| crystal | symmetry | functional | atomization energy per atom [eV/atom] |
|---|---|---|---|
| ordered Hf₀.₅Zr₀.₅BiPRu | No. 156 | ML-DFT-r2SCAN | 5.13 |
| ordered Mn₃AlAs₂.₂₅P₀.₇₅ | No. 156 | ML-r²SCAN+rVV10 | 3.86 |
| AgHgOI | No. 51 | ML-r²SCAN+rVV10 | 2.41 |
| cesium calcium copper bromide CsCaCuBr₄ | No. 11 | ML-r²SCAN+rVV10 | 3.56 |
| cesium magnesium fluoride Cs₄MgF₆ | No. 167 | ML-r²SCAN+rVV10 | 4.14 |
| Nb-V-Ru compound Nb₅VRu₆ | No. 71 | ML-DFT-r2SCAN | 6.54 |
| La-Zn compound LaZn | No. 63 | ML-DFT-r2SCAN | 2.96 |
| GdTa₆Ni₄Au₂O₂ | No. 42 | ML-DFT-r2SCAN | 6.38 |
| scandium tin sulfide Sc₆SnS₂ | No. 14 | ML-DFT-r2SCAN | 4.81 |
| Fe2ClCN2 | P-3m1 | ML-DFT-r2SCAN | 4.82 |
| Zr3VSe3S | P-6m2 | ML-DFT-r2SCAN | 5.50 |
| Hf-Rh-Pt compound Hf₂RhPt₅ | No. 55 | ML-DFT-r2SCAN | 6.93 |